Surrogate-model predictions

| Compound | Method | Remark | Result |
|---|---|---|---|
| cubic CdS(110) covered by ZnRh$_2$O$_4$(110) | estimated r2SCAN+rVV10 | - | work of separation per unit area 1.9 J/m² |
| Pnma Nb2C(100) on F-43m BP(100) | estimated r2SCAN+rVV10 | this method failed a lab check: work of separation | work of separation per unit area 4.3 J/m² |
| Rh(001) on top of TiAl-ended antiperovskite-type Ti$_3$AlN(111) | estimated r2SCAN+rVV10 | this method has passed no lab check, and failed one on pairs that react | interface separation energy 6.1 J/m² |
| Im-3m V(110) on I4/mcm W5Si3(110) | estimated r2SCAN+rVV10 | - | work of separation per unit area 5.3 J/m² |
| ScNiSb(110) covered by Bi$_2$Sn$_2$O$_7$(110) | estimated r2SCAN+rVV10 | - | work of separation per unit area 1.5 J/m² |
| P213 CoSi(100) on I-42d CuAlS2(110) | estimated r2SCAN+rVV10 | this method failed a lab check: work of separation | work of separation per unit area 1.2 J/m² |
| ZrGeTe$_4$(010) covered by SrTa$_2$O$_6$(100) | estimated r2SCAN+rVV10 | - | work of separation per unit area 0.3 J/m² |
| Cmcm HfSi2(021) on P-43m Cu3NbSe4(110) | estimated r2SCAN+rVV10 | this method failed a lab check: work of separation | work of separation per unit area 1.1 J/m² |